Estimated by a model fitted to DFT

formula  theory  remark  result
hexagonal PrBr3(10-10) covered by face-centered cubic Ag(111)  ML-estimated r²SCAN+rVV10  this method failed a lab check: work of separation  ideal work of separation (W_sep) 0.36 J m⁻²
cubic YIr2(100) covered by orthorhombic HfSi(110)  ML-estimated r²SCAN+rVV10  -  ideal work of separation (W_sep) 3.87 J m⁻²
tetragonal Hf2Ge(101) covered by D03 LaMg3(100)  ML-estimated r²SCAN+rVV10  -  ideal work of separation (W_sep) 2.2 J m⁻²
P63/mmc Tm(10-11) on Pm-3n V3Sb(111)  ML-estimated r²SCAN+rVV10  -  ideal work of separation (W_sep) 3.25 J m⁻²
orthorhombic CaBr2(010) covered by tetragonal W5Si3(100)  ML-estimated r²SCAN+rVV10  this method failed a lab check: work of separation  ideal work of separation (W_sep) 0.72 J m⁻²
tetragonal ZrH2(101) covered by trigonal HfTe2(0001)  ML-estimated r²SCAN+rVV10  -  ideal work of separation (W_sep) 0.7 J m⁻²
tetragonal Ni3P(110) covered by hexagonal C(0001)  ML-estimated r²SCAN+rVV10  -  ideal work of separation (W_sep) 0.41 J m⁻²
Ta(110) on LaGaO3(100) (orthorhombic perovskite structure)  ML-estimated r²SCAN+rVV10  this method failed a lab check: a work of adhesion's change between two substrates  separation work 2.9 J m⁻²
rhombohedral NaRhO2(10-14) covered by tetragonal KGa3(112)  ML-estimated r²SCAN+rVV10  -  ideal work of separation (W_sep) 1.43 J m⁻²
orthorhombic Ru2Si(100) covered by face-centered cubic Ni(100)  ML-estimated r²SCAN+rVV10  -  ideal work of separation (W_sep) 4.44 J m⁻²
tetragonal SnO2(110) covered by cubic antiperovskite Ca3PN(100)  ML-estimated r²SCAN+rVV10  -  ideal work of separation (W_sep) 1.7 J m⁻²
Ce(111) bonded to β-silicon nitride-type Si3N4(0001)  ML-estimated r²SCAN+rVV10  this method failed its lab check  separation work 2.83 J m⁻²
fcc Cu(110) covered by α-Ga(001)  ML-estimated r²SCAN+rVV10  -  ideal work of separation (W_sep) 2.57 J m⁻²
Cmcm SrSn(001) on P4/mmm MnIr(112)  ML-estimated r²SCAN+rVV10  -  ideal work of separation (W_sep) 2.25 J m⁻²
tetragonal CoPt(100) covered by cubic ScAl3(100)  ML-estimated r²SCAN+rVV10  -  ideal work of separation (W_sep) 4.4 J m⁻²
cubic Ir(111) covered by B20 PdGa(100)  ML-estimated r²SCAN+rVV10  -  ideal work of separation (W_sep) 3.53 J m⁻²
rhombohedral B6As(10-11) covered by CsCl-type TbZn(110)  ML-estimated r²SCAN+rVV10  this method failed a lab check: work of separation  ideal work of separation (W_sep) 3.02 J m⁻²
Fm-3m Al(110) on P63/mmc Sr(0001)  ML-estimated r²SCAN+rVV10  -  ideal work of separation (W_sep) 1.64 J m⁻²
P21/m HfTe3(001) on Pnma Sb2Se3(100)  ML-estimated r²SCAN+rVV10  this method failed a lab check: work of separation  ideal work of separation (W_sep) 0.26 J m⁻²
R-3 ZnSnF6(01-12) on Pmc21 AlGaN2(100) [wurtzite (11-20)]  ML-estimated r²SCAN+rVV10  -  ideal work of separation (W_sep) 2.48 J m⁻²
WC-type ZrTe(10-10) covered by tetragonal MoSi2(110)  ML-estimated r²SCAN+rVV10  -  ideal work of separation (W_sep) 1.11 J m⁻²
Fm-3m ZrB12(111) on Pnma GdAlO3(110)  ML-estimated r²SCAN+rVV10  this method failed a lab check: work of separation  ideal work of separation (W_sep) 2.08 J m⁻²
fcc Cu(100) covered by tetragonal NbAs(101)  ML-estimated r²SCAN+rVV10  -  ideal work of separation (W_sep) 2.7 J m⁻²
orthorhombic Bi2SiO5(110) covered by orthorhombic SrCaSn(001)  ML-estimated r²SCAN+rVV10  -  ideal work of separation (W_sep) 1.82 J m⁻²
cubic V3Si(110) covered by L12 Ni3Si(110)  ML-estimated r²SCAN+rVV10  -  ideal work of separation (W_sep) 5.8 J m⁻²
NaCl-type TbTe(100) covered by cubic TaC(100)  ML-estimated r²SCAN+rVV10  -  ideal work of separation (W_sep) 1.19 J m⁻²
tetragonal Mo5Ge3(101) covered by monoclinic TaSb2(10-1)  ML-estimated r²SCAN+rVV10  -  ideal work of separation (W_sep) 2.13 J m⁻²
triclinic Nb2Se9(001) covered by antifluorite K2Te(110)  ML-estimated r²SCAN+rVV10  -  ideal work of separation (W_sep) 0.36 J m⁻²
cubic Ge(100) covered by L12 ThRh3(100)  ML-estimated r²SCAN+rVV10  this method failed a lab check: work of separation  ideal work of separation (W_sep) 4.67 J m⁻²
orthorhombic LaFeO3(100) covered by trigonal Ta2C(01-11)  ML-estimated r²SCAN+rVV10  this method failed a lab check: work of separation  ideal work of separation (W_sep) 2.64 J m⁻²
hexagonal Tc(0001) covered by cubic PrB6(111)  ML-estimated r²SCAN+rVV10  -  ideal work of separation (W_sep) 3.14 J m⁻²
orthorhombic VB(010) covered by fluorite-type PtIn2(110)  ML-estimated r²SCAN+rVV10  -  ideal work of separation (W_sep) 3.14 J m⁻²